Estimates, from a fitted model

For each compound: ML-estimated Debye temperature [K]; ML-estimated modulus of rigidity [GPa]; ML-estimated melting point [kelvin]; ML-estimated bulk modulus K [GPa]; ML-estimated thermal conductivity [W/(m K)]
Ba$_{0.89}$Ir$_4$As$_{0.48}$P$_{11.52}$ is 400 92 1797 160 7.2
Mg6Yb is 320 22.2 908 36 40.2
Cu$_2$P$_2$Sr is 340 45.5 1380 80 17.3
Bi$_2$Cu is 150 17.7 628 53 20.2
AgS$_2$Y is 240 22.5 1456 61 1.17
TaTi is 190 31.5 2069 140 16.5
PdSe$_8$Zr$_3$ is 200 20.4 1439 43 3.43
titanium diarsenide (TiAs$_2$) is 440 79 1522 120 5.9
CaMnAs$_{1.96}$N$_{0.04}$ (No. 62) is 280 36.4 1382 57 2.47
AlNb$_5$Pb$_2$ is 280 68 1785 150 10.0
Bi$_{10}$O$_{27}$Se$_3$Sr$_6$ is 240 23.9 1255 49 1.04
Lu$_{0.91}$Sc$_{0.09}$FeO$_3$ is 470 86 1990 190 4.39
Lu$_2$Pd is 180 24.1 1476 80 11.1
GaPt$_2$V is 230 56 1550 210 7.5
Al$_2$FePd$_5$ is 320 61 1477 170 25.6
Ti$_{0.7}$Ba$_{0.3}$ (No. 63) is 190 15.1 1196 30 2.75
Al$_2$Mg$_2$Se$_5$ is 260 22.0 1362 44 3.00
LaPt$_{0.02}$Pd$_{1.98}$As$_2$ is 260 39.0 1616 100 16.9